Approximate values from a learned model for real and hypothetical materials:

SrHf0.5Sn0.5O3/KNbO3, (001) orientation, at the in-plane lattice constant of LaAl0.75Sc0.25O3 was studied in an ML model of a dielectric-dependent hybrid+SOC (remark: this method failed a lab check), where its hole barrier from the first layer into the second equals -0.5 eV.
Within ML-r2SCAN+U, Ni2Mg2Li4Se3S3O24 in P21, no. 4 (remark: without LO-TO splitting) is found to have a top optical phonon of 1187 cm⁻¹.